Estimated by a model fitted to DFT

| formula | case | functional | remark | -3/-4 transition level relative to the CBM (downward) [eV] |
|---|---|---|---|---|
| monoclinic HfO2 | Sr substituting for Hf beside Re at a Hf site | ML-estimated HSE06 | shallow levels aren't counted | 0.09 |